Estimated by a model fitted to DFT

We ran ML-HSE06 on the first-neighbour pair formed by K occupying one Hf site and a single Zn atom replacing Zr in HfZrO4 (space group Pc) (an ordered alloy) and found that its binding energy of the complex formed via K_Hf(-1) + Zn_Zr(-2) → K_Hf–Zn_Zr(-3) is 0.93 eV.

We ran ML-HSE06 on a complex of substitutional fluorine on the oxygen sublattice and interstitial copper in monoclinic HfO2 and found that its binding energy (positive if they attract) (F_O(-1) + Cu_i(-1) → F_O–Cu_i(-2)) is 1.06 eV.